At the ML-r2SCAN+rVV10 level, triclinic AlIn<sub>6</sub>As<sub>3</sub>P<sub>4</sub> [P-1] shows an average linear thermal expansivity at T = 300 K of 4.7 ×10⁻⁶ K⁻¹.

At the ML-r2SCAN level, orthorhombic Rb<sub>2</sub>KAgO<sub>2</sub> [Pnnm] shows an average linear thermal expansivity at T = 300 K of 23.7 ×10⁻⁶ K⁻¹.

According to ML-r2SCAN, quasi-harmonic to first order, orthorhombic BaTb<sub>2</sub>MgO<sub>5</sub> [Pnma] has a r2SCAN-calculated average linear thermal expansivity at T = 300 K of 10.5 ×10⁻⁶ K⁻¹.

According to ML-r2SCAN+rVV10, ZnTe2 [P-3m1] has an average linear thermal expansivity at T = 300 K of 19.9 ×10⁻⁶ K⁻¹.

According to ML-r2SCAN, tetragonal BO<sub>2</sub> [P4<sub>2</sub>/mnm] has an average linear thermal expansivity at T = 300 K of 5.1 ×10⁻⁶ K⁻¹.

According to ML-r2SCAN, quasi-harmonic to first order, Pd2GaO4 [Fd-3m] has a r2SCAN-calculated average linear thermal expansivity at T = 300 K of 5.8 ×10⁻⁶ K⁻¹.

At the ML-r2SCAN level, orthorhombic calcium digermanide [Cmcm] shows an average linear thermal expansivity at T = 300 K of 18.7 ×10⁻⁶ K⁻¹.

According to ML-r2SCAN, quasi-harmonic to first order, CTaN2 [Pnma] has a r2SCAN-calculated average linear thermal expansivity at T = 300 K of 4.6 ×10⁻⁶ K⁻¹.